Estimates from a network trained on simulations for materials that may not exist (not calculations).

ML-r2SCAN run on amorphous Sb49Al40B11 oxide (remark: a learned potential made the glass) finished: static dielectric constant ε_0 = 11.2
ML-r2SCAN+rVV10 run on orthorhombic PtRb2Se2 (#71) finished: electron band mass = 0.72 m₀
ML-r2SCAN+rVV10 run on rhombohedral ordered AlAs0.5P0.5 (#160), one arsenic and one aluminum atom with their lattice sites swapped, charge: 0 finished: close anti-site pair energy = 3.23 eV
ML-r2SCAN run on tetragonal SnBa2O4 (#139), neutral oxygen monovacancy (VO), O-rich limit finished: E_form = 4.69 eV